Estimates, from a fitted model

# ML-estimated forbidden gap [eV]; ML-estimated Debye temperature [K]; ML-estimated thermal conductivity k [W/m·K]; ML-estimated bulk modulus [gigapascals]; ML-estimated Young's modulus [GPa]
MnRe2O7.2S0.8: 1.98, 316, 3.7, 90, 97
Zn2NdGaTe5: 1.01, 198, 0.9, 37.4, 52
Fm-3m Sn0.99In0.004Y0.016Ga0.02Te: 0.24, 196, 2.7, 37.6, 58
Cs4KNaTl2Cl12: 3.32, 152, 0.59, 17.2, 21.9
Pnma SbO0.73S0.27Br: 2.49, 166, 1.0, 22.2, 32.1
Rb2PtBr6: 1.81, 124, 0.65, 13.9, 17.8
CdTe0.5S0.5: 1.66, 178, 2.9, 52, 43.3
SrLu2S4: 2.97, 277, 2.2, 71, 91
ScRhO3: 1.99, 526, 7.8, 212, 230
PrPbO3: 1.76, 307, 1.5, 119, 125
CsTe2O5.94S0.06: 1.56, 304, 2.0, 92, 107
Ga0.95In0.05As: 1.33, 335, 17, 72, 107
YbCo0.99Gd0.01O3: 1.59, 465, 4.8, 197, 243
F-43m Fe0.89Mn0.11Te: 0.61, 185, 2.0, 35.9, 47.7
LuWBrO4: 3.56, 240, 2.5, 66, 69
Sn0.1Te0.08Pb0.92Se0.9: 0.14, 177, 1.0, 50, 65